Estimated by a model fitted to DFT

Task: estimate the ML-r2SCAN result for N substituting O and migrating via a O vacancy in the -1 charge state in In2O3 (Ia-3) (bixbyite).
Answer: activation energy for migration 2.36 eV

Q: What does ML-predicted r2SCAN give for Mn substituting W and migrating via a W vacancy in bcc W?
A: The migration barrier is 1.94 eV.

Q: What does surrogate r2SCAN give for N migration by the interstitial mechanism in Y3Al5O12 (Ia-3d) (garnet, charge +1)?
A: The migration barrier is 1.24 eV.

Q: What does surrogate r2SCAN give for Si on Zr moving with a neighbouring V_Zr [-4] in ZrO2 (tetragonal)?
A: The migration enthalpy is 3.38 eV.

Task: estimate the ML-estimated HSE06 result for Mn_Si with a neighbouring V_Si in the +2 charge state in 3C-SiC.
Answer: migration enthalpy 6.12 eV

Q: What does estimated HSE06 give for interstitial manganese diffusion in InP (F-43m) (zinc-blende, charge +1)?
A: The rate-limiting migration barrier is 0.68 eV.

Task: estimate the surrogate r2SCAN result for the 0 state of interstitial Be atoms in AlAs (F-43m) (zinc-blende).
Answer: hopping barrier for long-range diffusion 0.71 eV

Q: What does ML-predicted r2SCAN give for migration of interstitial phosphorus in ZnO (P63mc) (wurtzite, charge -1)?
A: The migration barrier is 1.12 eV.

Task: estimate the estimated r2SCAN result for substitutional Re on the Be sublattice diffusing with a Be vacancy with charge -1 in BeO (wurtzite).
Answer: migration barrier 2.78 eV

Task: estimate the ML-predicted HSE06 result for Br in interstitial configuration carrying total charge +1 in zinc-blende CdTe.
Answer: migration barrier 0.68 eV

Q: What does ML-predicted r2SCAN give for B(i) [+3] in SiGe (F-43m) (ordered zinc-blende)?
A: The kinetic barrier to long-range diffusion is 0.57 eV.

Q: What does surrogate r2SCAN give for mobile interstitial N with charge -3 in ZnTe (F-43m) (zinc-blende)?
A: The hopping barrier for long-range diffusion is 1.41 eV.

Q: What does estimated r2SCAN give for the +1 state of mobile interstitial Pd in Si3N4 (β-phase)?
A: The energy barrier for diffusion (excluding formation) is 0.29 eV.

Q: What does ML-predicted HSE06 give for O migration by the interstitial mechanism in C (Fd-3m) (diamond-cubic, charge 0)?
A: The migration enthalpy is 3.69 eV.

Task: estimate the surrogate r2SCAN result for vacancy-mediated As_Ta (V_Ta partner) in TaC (rock-salt).
Answer: migration barrier 4.58 eV

Q: What does surrogate HSE06 give for migration of interstitial As in ZnSe (F-43m) (zinc-blende, charge -1)?
A: The migration energy is 0.78 eV.

Q: What does ML-estimated HSE06 give for the +3 state of N on interstitial sites in Cu2O (Pn-3m) (cuprite)?
A: The energy barrier for diffusion (excluding formation) is 1.08 eV.

Task: estimate the ML-r2SCAN result for Ge on N moving with a neighbouring V_N in ZrN (rock-salt).
Answer: migration barrier 3.93 eV

Q: What does ML-predicted r2SCAN give for the Sn interstitial in the 0 charge state in wurtzite GaN?
A: The kinetic barrier to long-range diffusion is 1.48 eV.

Q: What does surrogate r2SCAN give for Ta(i) in charge state +2 in ZrSiO4 (I41/amd) (zircon-type)?
A: The kinetic barrier to long-range diffusion is 0.51 eV.

Task: estimate the ML-predicted r2SCAN result for O-site F with an adjacent O vacancy carrying total charge +1 in TiO2 (P42/mnm) (rutile).
Answer: diffusion barrier 1.99 eV

Q: What does ML-estimated r2SCAN give for the Ta interstitial carrying total charge 0 in GaAs (zinc-blende)?
A: The migration energy is 1.62 eV.

Q: What does surrogate r2SCAN give for the interstitial K atom with charge +1 in litharge-type SnO?
A: The long-range migration barrier is 0.53 eV.

Q: What does estimated r2SCAN give for Sc on Si moving with a neighbouring V_Si [0] in Si (diamond-cubic)?
A: The migration enthalpy is 2.25 eV.

Task: estimate the ML-HSE06 result for the -4 state of vacancy-assisted Cu on Al sites (with V_Al) in Al2O3 (C2/m) (θ-phase).
Answer: long-range migration barrier 2.29 eV

Q: What does ML-predicted r2SCAN give for the +3 state of Ru in interstitial configuration in bulk 2H-MoS2?
A: The migration barrier is 1.44 eV.

Task: estimate the ML-estimated r2SCAN result for the Ta_Ga–V_Ga complex carrying total charge +2 in GaSb (zinc-blende).
Answer: diffusion barrier 1.92 eV

Task: estimate the ML-predicted r2SCAN result for the interstitial Co atom carrying total charge +3 in orthorhombic YF3.
Answer: migration enthalpy 2.04 eV

Task: estimate the ML-HSE06 result for C(N) diffusing via V(N) in the +2 charge state in Si2N2O (Cmc21) (orthorhombic).
Answer: migration barrier 4.02 eV

Q: What does surrogate r2SCAN give for N on interstitial sites in charge state +3 in GeO2 (rutile)?
A: The migration enthalpy is 1.26 eV.

Task: estimate the ML-estimated r2SCAN result for diffusing Ni interstitials carrying total charge +1 in rock-salt MgO.
Answer: kinetic barrier to long-range diffusion 0.28 eV

Q: What does ML-r2SCAN give for interstitial Ar diffusion in AlN (P63mc) (wurtzite, charge 0)?
A: The energy barrier for diffusion (excluding formation) is 1.07 eV.